{"formula": "Li2ErCoH8", "sg": "P-3m1", "xc": "ML-DFT (r2SCAN)", "m_dh* [mₑ]": 2.3}